Values estimated by a neural network for materials that may not exist:

ML-r2SCAN run on HfAu2RhSc4 in R-3m, #166 finished: reflectance dip wavelength = 441 nm
ML-r2SCAN run on Al3ZnFe4La2 in P-4m2, #115 finished: reflectance dip wavelength = 516 nm